{"compound": "a-Hf₀.₈Sr₀.₂O₁.₈ deposited on Ge", "method": "ML-r2SCAN with hybrid band edges", "remark": "a learned potential made the glass; this method failed a lab check", "electron barrier [eV]": 2.81}
{"compound": "amorphous Hf0.6Si0.4O2 on InAlAs2", "method": "ML-r2SCAN with hybrid band edges", "remark": "a learned potential made the glass; this method failed a lab check", "electron barrier [eV]": 2.34}
{"compound": "a-Al₀.₈Pr₀.₂O₁.₅ deposited on 4H-SiC", "method": "ML-r2SCAN with hybrid band edges", "remark": "a learned potential made the glass; this method failed a lab check; 4f levels left out", "electron barrier [eV]": 0.97}
{"compound": "amorphous Si0.8Ta0.2O2.1 on InAlAs2", "method": "ML-r2SCAN with hybrid band edges", "remark": "a learned potential made the glass; this method failed a lab check", "electron barrier [eV]": 2.26}
{"compound": "a-Mg₂Ho₂O₇ deposited on 4H-SiC", "method": "ML-r2SCAN with hybrid band edges", "remark": "a learned potential made the glass; this method failed a lab check; 4f levels left out", "electron barrier [eV]": 0.29}
{"compound": "a-As₀.₅Si₀.₅O₁.₂₇N₀.₃₂ deposited on GaN", "method": "ML-r2SCAN with hybrid band edges", "remark": "a learned potential made the glass; this method failed a lab check", "electron barrier [eV]": 2.45}
{"compound": "amorphous Al0.9Sc0.1O1.5 on Ge", "method": "ML-r2SCAN with hybrid band edges", "remark": "a learned potential made the glass; this method failed a lab check", "electron barrier [eV]": 2.88}
{"compound": "amorphous Tb0.7B0.3O1.5 on SiGe", "method": "ML-r2SCAN with hybrid band edges", "remark": "a learned potential made the glass; this method failed a lab check; 4f levels left out", "electron barrier [eV]": 2.45}
{"compound": "a-Sn₀.₈In₀.₂O₁.₃₈N₀.₃₅ deposited on GaN", "method": "ML-r2SCAN with hybrid band edges", "remark": "a learned potential made the glass; this method failed a lab check", "electron barrier [eV]": -1.00}
{"compound": "amorphous ZrO2 on GaP", "method": "ML-r2SCAN with hybrid band edges", "remark": "a learned potential made the glass; this method failed a lab check", "electron barrier [eV]": 0.91}
{"compound": "amorphous Si2Ta2O9 on SiGe3", "method": "ML-r2SCAN with hybrid band edges", "remark": "a learned potential made the glass; this method failed a lab check", "electron barrier [eV]": 1.70}
{"compound": "a-Hf₂Sc₂Te₇ deposited on GaN", "method": "ML-r2SCAN with hybrid band edges", "remark": "a learned potential made the glass; this method failed a lab check", "electron barrier [eV]": 0.96}
{"compound": "a-Nb₀.₈Ta₀.₂O₂.₅ deposited on Si", "method": "ML-r2SCAN with hybrid band edges", "remark": "a learned potential made the glass; this method failed a lab check", "electron barrier [eV]": 0.21}
{"compound": "a-Hf₀.₉Lu₀.₁O₁.₉₅ deposited on 4H-SiC", "method": "ML-r2SCAN with hybrid band edges", "remark": "a learned potential made the glass; this method failed a lab check", "electron barrier [eV]": 0.83}
{"compound": "a-Be₀.₇Hf₀.₃O₁.₃ deposited on SiGe₃", "method": "ML-r2SCAN with hybrid band edges", "remark": "a learned potential made the glass; this method failed a lab check", "electron barrier [eV]": 3.02}
{"compound": "a-Dy₀.₇B₀.₃O₀.₉₁N₀.₃₉ deposited on SiGe", "method": "ML-r2SCAN with hybrid band edges", "remark": "a learned potential made the glass; this method failed a lab check; 4f levels left out", "electron barrier [eV]": 1.89}
{"compound": "a-Y₀.₈Al₀.₂O₁.₅ deposited on 4H-SiC", "method": "ML-r2SCAN with hybrid band edges", "remark": "a learned potential made the glass; this method failed a lab check", "electron barrier [eV]": 0.31}
{"compound": "a-Sn₀.₉Nb₀.₁O₂.₀₅ deposited on GaN", "method": "ML-r2SCAN with hybrid band edges", "remark": "a learned potential made the glass; this method failed a lab check", "electron barrier [eV]": -0.90}
{"compound": "a-Hf₀.₉Sc₀.₁O₁.₉₅ deposited on MoSe₂ monolayer", "method": "ML-r2SCAN with hybrid band edges, after melting in r2SCAN", "remark": "this method failed a lab check", "electron barrier [eV]": 1.95}
{"compound": "amorphous B2Ti2O7 on Si", "method": "ML-r2SCAN with hybrid band edges", "remark": "a learned potential made the glass; this method failed a lab check", "electron barrier [eV]": 0.65}
{"compound": "amorphous Al1O0.6N0.6 on Ge", "method": "ML-r2SCAN with hybrid band edges", "remark": "a learned potential made the glass; this method failed a lab check", "electron barrier [eV]": 2.00}
{"compound": "amorphous In0.6Si0.4O1.7 on 4H-SiC", "method": "ML-r2SCAN with hybrid band edges", "remark": "a learned potential made the glass; this method failed a lab check", "electron barrier [eV]": -1.14}
{"compound": "a-Ba₀.₈Ga₀.₂O₁.₁ deposited on GaN", "method": "ML-r2SCAN with hybrid band edges", "remark": "a learned potential made the glass; this method failed a lab check", "electron barrier [eV]": 1.01}
{"compound": "a-Ru₀.₉Mg₀.₁O₁.₄₅ deposited on InSb", "method": "ML-r2SCAN with hybrid band edges", "remark": "a learned potential made the glass; this method failed a lab check", "electron barrier [eV]": 1.65}
{"compound": "amorphous Ho0.8Ba0.2O1.02N0.25 on 4H-SiC", "method": "ML-r2SCAN with hybrid band edges", "remark": "a learned potential made the glass; this method failed a lab check; 4f levels left out", "electron barrier [eV]": -0.20}
{"compound": "a-La₀.₇B₀.₃S₁.₅ deposited on GaN", "method": "ML-r2SCAN with hybrid band edges", "remark": "a learned potential made the glass; this method failed a lab check", "electron barrier [eV]": 1.31}
{"compound": "a-Sc₀.₅Ti₀.₅O₁.₀₇N₀.₄₆ deposited on InAlAs₂", "method": "ML-r2SCAN with hybrid band edges", "remark": "a learned potential made the glass; this method failed a lab check", "electron barrier [eV]": 0.55}
{"compound": "a-Zr₀.₇Al₀.₃O₁.₈₅ deposited on WSe₂ monolayer", "method": "ML-r2SCAN with hybrid band edges", "remark": "a learned potential made the glass; this method failed a lab check", "electron barrier [eV]": 1.21}
{"compound": "amorphous Sc0.9Sr0.1O1.45 on AlGaAs2", "method": "ML-r2SCAN with hybrid band edges", "remark": "a learned potential made the glass; this method failed a lab check", "electron barrier [eV]": 1.30}
{"compound": "a-Ba₀.₇Al₀.₃S₁.₁₅ deposited on 4H-SiC", "method": "ML-r2SCAN with hybrid band edges", "remark": "a learned potential made the glass; this method failed a lab check", "electron barrier [eV]": 0.39}
{"compound": "a-Tm₀.₉Al₀.₁O₁.₀₉N₀.₂₇ deposited on Si", "method": "ML-r2SCAN with hybrid band edges", "remark": "a learned potential made the glass; this method failed a lab check; 4f levels left out", "electron barrier [eV]": 1.43}
{"compound": "a-Sr₀.₈Mg₀.₂O deposited on MoS₂ monolayer", "method": "ML-r2SCAN with hybrid band edges", "remark": "a learned potential made the glass; this method failed a lab check", "electron barrier [eV]": 3.09}